Surrogate-model predictions

With surrogate r²SCAN+rVV10, we obtain for P63/mmc Mg(10-11) on Im-3m Na(100) an ideal work of separation of 0.71 J/m^2. Calculations on cubic TiW (110) [bcc (110)] grown on rhombohedral boron subarsenide (10-11) with surrogate r²SCAN+rVV10 (remark: this method failed a lab check: work of separation) yield an ideal work of separation of 4.02 J/m^2.